All results below come from a machine-learned surrogate that estimates what the named method would give; none is a calculation or measurement. Some random noise has been added.

Modelling a substitutional Zn atom at the plane of contact between Ni2Si and Ge(110) (remark: an idealized interface) with ML-predicted r2SCAN, one finds that the segregation energy (final minus initial energy as the dopant leaves the semiconductor interior for the best interface site) is -0.7 eV.
We consider a single Ni interstitial where Hf5Ge3 (Mn5Si3 type) meets Si(001) (remark: an idealized interface), for which the ML-predicted r2SCAN best-site segregation energy is about -1.9 eV.
Applied to a single Pd interstitial at the interface that Si(001) forms with RhBi (remark: an idealized interface), ML-predicted r2SCAN gives the segregation energy (negative when the best interface site is more stable than a site inside the semiconductor) as about -1.58 eV.
We report the ML-predicted r2SCAN minimum segregation energy (interface minus semiconductor interior, at the most favourable site) for an interface between YSb and Ge(001) containing an extra Nb atom between lattice sites (remark: an idealized interface) as about -1.7 eV.
Turning to B at a site normally held by Si at the interface of VPt3 on SiGe(001) (remark: an idealized interface), the ML-predicted r2SCAN solute segregation energy (energy with the dopant at its preferred interface site less that with it in the semiconductor) amounts to 0.5 eV.
This section concerns the N interstitial at the boundary between Ge(001) and a film of HfGe2 (remark: an idealized interface), whose energy of segregation (dopant at the optimal interface site minus dopant in the semiconductor) in ML-predicted r2SCAN is -2.2 eV.
